A fitted model's guesses (not calculations).

With ML-r2SCAN, we obtain for the Tl impurity in Cu at T = 500 K a free energy of solute segregation to grain boundaries of -0.75 eV.
Calculations on the Sb impurity in Rh at T = 800 K with ML-r2SCAN yield a free energy of solute segregation to grain boundaries of -0.65 eV.
With ML-r2SCAN, we obtain for Mg in Ni at 850 K a free energy of solute segregation to grain boundaries of -0.55 eV.
Calculations on the Cr impurity in W at T = 700 K with ML-r2SCAN yield a free energy of solute segregation to grain boundaries of -0.60 eV.
Calculations on the Zn impurity in Al at T = 750 K with ML-r2SCAN yield a free energy of solute segregation to grain boundaries of -0.16 eV.
With ML-r2SCAN, we obtain for the Sn impurity in Ru at T = 600 K a free energy of solute segregation to grain boundaries of -0.70 eV.
With ML-r2SCAN, we obtain for Te in Ru at 600 K a free energy of solute segregation to grain boundaries of -1.02 eV.
With ML-r2SCAN, we obtain for the N impurity in Cu at T = 400 K a free energy of solute segregation to grain boundaries of -0.68 eV.
With ML-r2SCAN, we obtain for the O impurity in Ir at T = 500 K a free energy of solute segregation to grain boundaries of -1.43 eV.
With ML-r2SCAN, we obtain for the Y impurity in Cu at T = 400 K a free energy of solute segregation to grain boundaries of -1.47 eV.
Calculations on the F impurity in Ag at T = 900 K with ML-r2SCAN yield a free energy of solute segregation to grain boundaries of -0.58 eV.
With ML-r2SCAN, we obtain for the Sr impurity in Cu at T = 550 K a free energy of solute segregation to grain boundaries of -1.97 eV.
With ML-r2SCAN, we obtain for the Ni impurity in Rh at T = 700 K a free energy of solute segregation to grain boundaries of -0.21 eV.
Calculations on the Sc impurity in Al at T = 700 K with ML-r2SCAN yield a free energy of solute segregation to grain boundaries of -0.37 eV.
Calculations on the Ir impurity in Au at T = 550 K with ML-r2SCAN yield a free energy of solute segregation to grain boundaries of -0.06 eV.
Calculations on Br in Ru at 400 K with ML-r2SCAN yield a free energy of solute segregation to grain boundaries of -1.63 eV.
With ML-r2SCAN, we obtain for Hf in Au at 700 K a free energy of solute segregation to grain boundaries of -0.16 eV.
Calculations on the Mn impurity in Mo at T = 600 K with ML-r2SCAN yield a free energy of solute segregation to grain boundaries of -0.39 eV.
Calculations on the Ru impurity in Mo at T = 750 K with ML-r2SCAN yield a free energy of solute segregation to grain boundaries of -0.93 eV.
With ML-r2SCAN, we obtain for the Cd impurity in Al at T = 800 K a free energy of solute segregation to grain boundaries of -0.37 eV.
With ML-r2SCAN, we obtain for the P impurity in Cu at T = 700 K a free energy of solute segregation to grain boundaries of -0.85 eV.
Calculations on the Sc impurity in Ru at T = 750 K with ML-r2SCAN yield a free energy of solute segregation to grain boundaries of -0.55 eV.
Calculations on the Au impurity in Ru at T = 600 K with ML-r2SCAN yield a free energy of solute segregation to grain boundaries of -0.70 eV.
Calculations on N in Ni at 750 K with ML-r2SCAN yield a free energy of solute segregation to grain boundaries of -0.82 eV.